Calculated results with some random noise added

Within approximate hybrid DFT (HSE06), substitutional tungsten on the hafnium site adjacent to substitutional scandium on the hafnium site (WHf–ScHf) in monoclinic HfO₂ in P2₁/c, no. 14 is found to have a binding energy (positive if they attract) (Sc_Hf(-1) + W_Hf(+2) → Sc_Hf–W_Hf(+1)) of 0.28 eV.

Within approximate hybrid DFT (HSE06), a vacant oxygen site adjacent to substitutional zinc on the aluminum site (VO–ZnAl) in alpha-Al₂O₃ in R3̄c, no. 167 is found to have a binding energy (positive if they attract) (Zn_Al(-1) + v_O(+2) → Zn_Al–v_O(+1)) of 2.27 eV.